{"formula": "Ta2SnS2O12", "sg": "Ima2", "xc": "ML-DFT (r2SCAN)", "cohesive energy including spin-orbit coupling [eV per atom]": 5.48}
{"formula": "Ba12Ag6In", "sg": "Im-3", "xc": "ML-DFT (r2SCAN)", "cohesive energy including spin-orbit coupling [eV per atom]": 2.55}
{"formula": "SrCrIrO6", "sg": "Cmmm", "xc": "ML-DFT (r2SCAN)", "cohesive energy including spin-orbit coupling [eV per atom]": 5.01}
{"formula": "Rb3Bi2V3O12", "sg": "C2/c", "xc": "ML-DFT (r2SCAN)", "cohesive energy including spin-orbit coupling [eV per atom]": 4.87}